compound & space group & method & Fröhlich polaron coupling constant for holes \\
\hline
Ca$_3$Sb$_2$Te$_2$S$_4$ & No. 166 & ML-r2SCAN+rVV10 and r2SCAN & 2.00 \\
PtSnMg$_2$N$_4$ & No. 31 & ML-r2SCAN & 1.14 \\
Ag2AlF5 & P4/mmm & ML-r2SCAN & 10.7 \\
CH$_4$NaO$_7$P$_2$Sm & No. 14 & ML-r2SCAN & 10.6 \\
PbTeO3 & P21/m & ML-r2SCAN & 4.3 \\
BiSiSe$_3$ & No. 148 & ML-r2SCAN+rVV10 and r2SCAN & 1.35 \\
C7H6N4S & C2/c & ML-r2SCAN+rVV10 and r2SCAN & 2.71 \\
RbNa2PO4 & Pna21 & ML-r2SCAN & 15.3 \\
Ni2(SeO3)F2 & Pnma & ML-r2SCAN & 5.4 \\
AuPSe$_4$ & No. 2 & ML-r2SCAN+rVV10 and r2SCAN & 0.42 \\
TaAg$_3$Te$_4$ & No. 215 & ML-r2SCAN+rVV10 and r2SCAN & 0.199 \\
Ag$_2$Cd$_3$Al$_4$GeSe$_2$S$_{10}$ & No. 5 & ML-r2SCAN+rVV10 and r2SCAN & 1.64 \\
AgYGe$_2$TeSe$_3$ & No. 44 & ML-r2SCAN+rVV10 and r2SCAN & 0.63 \\
ordered Cs$_{0.5}$K$_{0.375}$Rb$_{1.125}$S & No. 164 & ML-r2SCAN+rVV10 and r2SCAN & 7.9 \\
IrAs$_2$ (iridium diarsenide) & No. 14 & ML-r2SCAN & 0.200 \\
YCsTe$_2$ & No. 166 & ML-r2SCAN+rVV10 and r2SCAN & 1.59 \\